Rough figures, taken from calculations and perturbed at random

approximate HSE06 gives the Au_Si-Te_Si pair in silicon a E_C − ε(0/-1) of 0.7 eV.

approximate HSE06 gives B on Si's site next to interstitial O in 4H-SiC (remark: B_Si–O_i(+1) can rearrange into a lower defect; B_Si–O_i can rearrange into a lower defect) a distance of the +1/0 level below the conduction band of 2.39 eV.

approximate HSE06 gives the 1NN complex of P substituting for In with one Mg atom in place of a host In atom in zinc-blende InP a transition level below conduction band (+1/0) of 0.29 eV.

approximate HSE06 gives Sr in place of one Hf atom beside Al in place of one Hf atom in polar orthorhombic HfO2 (remark: the host may rearrange around Al_Hf–Sr_Hf(-1)) a charge transition level (-1/-3) below the conduction band minimum of 3.84 eV.

approximate HSE06 gives Y on Hf's site next to a vacancy of O in hafnon, HfSiO4 a ε(-2/-3) measured down from the conduction band edge of 0.66 eV.

approximate HSE06 gives Cl on the S sublattice paired with a single W atom replacing Mo at nearest-neighbour distance in bulk 2H-MoS2 a ε(+1/0) measured down from the conduction band edge of 0.53 eV.

approximate HSE06 gives an iron atom occupying a gallium site paired with an extra, interstitial fluorine atom in wurtzite GaN (P63mc) (remark: Fe_Ga–F_i can rearrange into a lower defect) a 0/-1 thermodynamic level below the CBM of 2.45 eV.

approximate HSE06 predicts that Ca in place of one Al atom paired with a vacancy on the Al site in α-Al2O3 (remark: Ca_Al–v_Al(-1) can rearrange into a lower defect; Ca_Al–v_Al can rearrange into a lower defect) has a -1/-2 transition level relative to the CBM (downward) of 6 eV.

approximate HSE06 predicts that the B_N-N_B complex in h-BN (P63/mmc) has a ε(0/-2) measured down from the conduction band edge of 2.39 eV.

approximate HSE06 predicts that the P-on-Te substitution next to P at a site normally held by Te in zinc-blende CdTe (F-43m) (remark: a lower state of P_Te–P_Te(+1) may be missing) has an energy of the +2/+1 transition below the conduction band bottom of 0.65 eV.

approximate HSE06 gives the Cl_O-Zn_Ga pair in beta-Ga2O3 (C2/m) an energy of the +1/0 transition below the conduction band bottom of 3.76 eV.

approximate HSE06 predicts that In substituting for Ga directly beside a vacancy on the Ga sublattice in zinc-blende GaAs (remark: In_Ga–v_Ga can rearrange into a lower defect) has a depth of the -1/-2 level below the CBM of 1.12 eV.